Estimates for ideal, clean interfaces

ML-estimated r²SCAN+rVV10 gives cubic InP(110)/orthorhombic Sr3Sn2O7(100) a work of interfacial separation of 0.58 J/m2. ML-estimated r²SCAN+rVV10 predicts that tetragonal WB(001)/cubic CaS(100) (remark: this method failed a lab check: work of separation) has a work of interfacial separation of 0.69 J/m2. ML-estimated r²SCAN+rVV10 gives Im-3m W(111) on P4/mmm FePt(001) a work of interfacial separation of 5.25 J/m2. ML-estimated r²SCAN+rVV10 predicts that hexagonal InGaO3(0001)/tetragonal CsAgO(101) has a work of interfacial separation of 1.26 J/m2.